Machine-learning estimates, not calculations

Fm-3m ScS(100) on Fm-3m Be2C(111); estimated r²SCAN+rVV10 (remark: this method failed a lab check: work of separation); work of separation 0.46 J/m²
film of Fd-3m YIr2 (100) on F-43m SiGe (110); estimated r²SCAN+rVV10 (remark: this method failed a lab check: work of separation); work of separation 3.42 J/m²
P63/mmc Lu(0001) on Im-3m Li(100); estimated r²SCAN+rVV10; work of separation 1.46 J/m²
film of P21/m TiS3 (10-1) on R-3m SrCN2 (01-12); estimated r²SCAN+rVV10; work of separation 0.52 J/m²
I4/mcm Pt3Ge(101) on P41212 Ti5Si4(001); estimated r²SCAN+rVV10; work of separation 4.43 J/m²
film of Cmcm YSi (010) on P63/mmc NiSb (10-10); estimated r²SCAN+rVV10; work of separation 1.94 J/m²
P63/mmc Be(0001) on I4/mcm Ta2Ni(110); estimated r²SCAN+rVV10; work of separation 4.4 J/m²
film of P213 CoSi (110) on Im-3m W (100); estimated r²SCAN+rVV10; work of separation 5 J/m²